Estimates for ideal, clean interfaces

When Be(0001) [P6₃/mmc] on Zr₅Si₃(0001) [P6₃/mcm] is calculated with ML-r2SCAN+rVV10, the work of separation is 3.01 J/m². When Zn(101̄0) [P6₃/mmc] on FeNi₃(100) [Pm3̄m] is calculated with ML-r2SCAN+rVV10, the work of separation is 3.71 J/m². We ran ML-r2SCAN+rVV10 on Fm-3m Pb(110) on P63/m Nb3S4(10-10) and found that its work of separation is 1.37 J/m². We ran ML-r2SCAN+rVV10 on Zr(0001) [P6₃/mmc] on NaCl(100) [Fm3̄m] (remark: this method failed a lab check: work of separation) and found that its work of separation is 0.48 J/m².